Estimates from a network trained on simulations for materials that may not exist (not first-principles results):

With ML-DFT (r2SCAN), we obtain for Bi6MgSn (space group #109) a transverse speed of sound of 1.072 km/s.